Estimates, from a fitted model

# ML-estimated fundamental gap [electron volts]; ML-estimated polycrystalline shear modulus [gigapascals]; ML-estimated Debye temperature θ_D [K]; ML-estimated highest optical mode frequency [cm-1]; ML-estimated formation enthalpy [eV/atom]
La2FeAgAs4O15 is 2.7 35 356 942 -2.03
KZn2BI2S3 is 4.4 10 173 940 -0.96
Bi0.04As0.96RuS is 1.1 100 478 445 -0.54
V1.8P0.2O5 is 2.1 39 473 1113 -2.36
Fe2PbS4 is 0.72 16 215 399 -0.51
K2In2SnS6 is 2.6 12 199 377 -0.97
Cs0.0398Ag1.9502Te is 0.17 15 151 161 -0.14
CsSn0.18Ge0.82Br3 is 2.3 7.9 140 208 -1.30
La0.96Pr0.04ClO (P4/nmm) is 5.6 38 317 461 -3.57
NaGaGeS4 is 3.3 13 245 432 -0.88
Cu0.91Ag0.09In5S8 is 1.3 24 259 357 -0.70
C0.85N0.15 is 2.7 77 786 1859 0.16
Tl6Ta2.98V1.02Se22 is 1.0 10 136 318 -0.49
Ca2MgMnS6Sn is 1.9 28 313 371 -1.50
Sb2Se1.92S1.08 is 1.3 16 191 272 -0.27
SrTa2Bi1.95As0.05O9 is 4.0 65 363 902 -2.55